Approximate values from a learned model (not calculations)

[ML-DFT-r2SCAN] rhombohedral Ca3Ni3Si (space group R32, No. 155): absorptive part of the interband relative permittivity at 2 eV = 13.0
[ML-DFT-r2SCAN] rhombohedral Ca5Ru3 (space group R-3m, No. 166): absorptive part of the interband relative permittivity at 2 eV = 14.9